Surrogate-model predictions

Within ML-estimated r2SCAN+rVV10, the ZrSi<sub>2</sub>(021) [Cmcm]/YCu<sub>5</sub>(10-10) [P6/mmm] interface is found to have a separation work of 2.7 J m-2. Im-3m Mo(100) on Pm-3m HfIr3(100) was studied in ML-estimated r2SCAN+rVV10, where its separation work equals 5.8 J m-2. Within ML-estimated r2SCAN+rVV10, the Cu(111) [Fm-3m]/Ba<sub>2</sub>ZrO<sub>4</sub>(001) [I4/mmm] interface (remark: this method failed a lab check: work of separation) is found to have a separation work of 0.9 J m-2. Within ML-estimated r2SCAN+rVV10, P-3m1 CaO2H2(0001) on Fm-3m SrCl2(111) is found to have a separation work of 0.2 J m-2. Pm-3m LaZn(110) on Fm-3m ScN(100) was studied in ML-estimated r2SCAN+rVV10 (remark: this method failed a lab check: work of separation), where its separation work equals 1.5 J m-2. the Zr<sub>2</sub>InN(0001) [P6<sub>3</sub>/mmc]/Al<sub>2</sub>O<sub>3</sub>(100) [C2/m] interface was studied in ML-estimated r2SCAN+rVV10 (remark: this method failed a lab check: work of separation), where its separation work equals 1.4 J m-2. Within ML-estimated r2SCAN+rVV10, the VB<sub>2</sub>(10-12) [P6/mmm]/Ba<sub>2</sub>ZrO<sub>4</sub>(001) [I4/mmm] interface (remark: this method failed a lab check: work of separation) is found to have a separation work of 1.3 J m-2. the Co<sub>2</sub>FeGa(111) [Fm-3m]/HfTe<sub>2</sub>(0001) [P-3m1] interface was studied in ML-estimated r2SCAN+rVV10, where its separation work equals 1.7 J m-2.